Throughout this document, values are a machine-learned model's estimates of what the named functional would produce, not calculations or measurements. Some random noise has been added.

Checked the ML-predicted HSE06 trapping energy (energy released when the neutral cluster binds one more neutral interstitial) for a single Mo interstitial added to a cluster of two Bi substituted next to a vacancy in Ge and got 1.6 eV.
The short answer is that the ML-predicted HSE06 total complex binding energy (summed formation energies of the neutral constituents minus that of the neutral cluster) for the dopant-decorated vacancy In2C2V in germanium is about 1.98 eV.
Using ML-predicted HSE06, we find that the binding energy (drop in energy from two distant neutral defects to one neutral pair) for the Pt_i defect in the first coordination shell of Ag substituting for Ge in SiGe is about 1.39 eV.
Result for Ta at a site normally held by Si paired with the N interstitial at nearest-neighbour distance in Si (Fd-3m), ML-predicted HSE06 level, binding energy (neutral pair relative to its separate neutral parts, positive if bound): about 3.07 eV.
For interstitial Li immediately neighbouring a single Ga atom replacing Si in SiGe (F-43m), the ML-predicted HSE06 binding energy (energy released when two neutral defects form a neutral pair) is 1.4 eV.
With the ML-predicted HSE06 functional, the binding energy of the added interstitial for the defect in Si made by adding the Au_i defect to a monovacancy with two Al substituted in its first shell (remark: all defects neutral) works out to 4.9 eV.
